Surrogate-model predictions

1. Im-3m W(100) on P63mc MgTe(10-10): estimated r2SCAN+rVV10 (remark: this method failed a lab check: work of separation) separation work 1.7 J/m^2
2. P-43m Cu3TaSe4(100) on Pm-3m CsPbCl3(100): estimated r2SCAN+rVV10 separation work 0.59 J/m^2
3. tetragonal Ni3P(100) deposited on TaN(10-10) (P-6m2): estimated r2SCAN+rVV10 separation work 2.06 J/m^2
4. hexagonal Ho(10-10) deposited on trigonal Sc2C(0001): estimated r2SCAN+rVV10 separation work 2.25 J/m^2
5. Fm-3m Th(100) on Pnnm RuAs2(010): estimated r2SCAN+rVV10 (remark: this method failed a lab check: work of separation) separation work 2.67 J/m^2
6. P63/mmc MnSb(10-11) on P-3m1 Ni2In3(01-11): estimated r2SCAN+rVV10 separation work 1.83 J/m^2
7. MgCu2-type ZrW2(110) deposited on half-Heusler LiAlGe(110): estimated r2SCAN+rVV10 (remark: this method failed a lab check: work of separation) separation work 2.92 J/m^2
8. hexagonal MgB2(10-10) deposited on body-centered cubic Ta(110): estimated r2SCAN+rVV10 separation work 5.72 J/m^2
9. tetragonal Nb5Se4(100) deposited on trigonal ZrTe2(0001): estimated r2SCAN+rVV10 separation work 0.22 J/m^2
10. TiSi2(001) (Fddd) deposited on cubic BaMoO3(100): estimated r2SCAN+rVV10 separation work 2.63 J/m^2
11. Pm-3m Pd3Sn(111) on Cmcm MgTi2O5(001): estimated r2SCAN+rVV10 (remark: this method failed a lab check: work of separation) separation work 0.86 J/m^2
12. R-3m MoB2(10-11) on P63/mmc Ru(0001): estimated r2SCAN+rVV10 separation work 5.08 J/m^2